Estimates, from a fitted model

For each compound: ML-estimated thermal conductivity [W/(m K)]; ML-estimated bulk modulus [GPa]; ML-estimated mean atomic volume [Å³ per atom]; ML-estimated Debye temperature [K]; ML-estimated shear modulus [GPa]
EuSe3 = 2.49 38.7 25 191 21
CsLuS$_2$O$_8$ = 1.96 32.6 15.7 270 19
ErNb6Ge5 = 10.9 159 17.4 408 90
MoVTm = 13.3 112 18.9 230 36
Fe$_3$Zr$_3$Sb$_4$ = 4.26 109 18.8 325 59
CdPF$_7$ = 1.68 26.4 13.3 265 15
NbPPd = 5.9 195 14.5 343 75
AlCa$_3$As$_3$ = 1.94 51 25 317 32